Formula	Symmetry	Case	Theory	Remark	(+/0) thermodynamic transition level above the valence band edge [eV]
GaAl3N4	Pmn2_1, #31	V_N	ML-HSE	further charges may be stable	4.00
Si2(CN2)N2	Aea2, #41	O_N	ML-HSE	further charges may be stable	2.79